crystal, symmetry, theory, localized surface plasmon resonance quality factor −ε_1/ε_2 at 633 nm
Ti₃Hf₃Ge₂As, P6̄2m, ML-r²SCAN, 0.16
Fe₆Sc₂C, C2/m, ML-r²SCAN, 0.05
ScAuTe₃, R3̄m, ML-r²SCAN+rVV10, 0.02
Zn₃PdY₄, P4/mmm, ML-r²SCAN, 0.12
ordered BaMg₂.₅Zn₂.₅, Pmmm, ML-r²SCAN, 0.69
Ga₃AgY, I4mm, ML-r²SCAN, 0.08
Al₁₉AuBa₅, I4mm, ML-r²SCAN, 0.03
Zn₅Ag₂N, Pbam, ML-r²SCAN, 0.22
Cu₃Al₃Nb₂Hf₂Ca₉, P4̄3m, ML-r²SCAN, 0.33
AuCu₆Pd, P4/mmm, ML-r²SCAN, 0.94
Ga₃BeEu₂Ge₄, P4̄m2, ML-r²SCAN, 0.00
Sc₂In₂La, Cmcm, ML-r²SCAN, 0.09